Estimates, from a fitted model

Columns: ML-estimated atomic volume [Å³ per atom]; ML-estimated Knoop hardness [GPa]
Ni1 Se2 Tm2: 21.0 3.60
monoclinic Sr₀.₉₆Ba₀.₀₄LaI₄ (C2/c, No. 15): 39.4 0.96
Au1 Cl4 Cs1: 31.0 0.65
Dy1 Rb1 Se2: 30.2 1.61
CsHoSe2: 31.8 1.62
Tl2Cd2Se3O12: 15.58 2.29
cubic Ga11 Mg2 (Pm3̄, No. 200): 19.00 3.46
Cd1 Mg2 N2: 12.43 6.3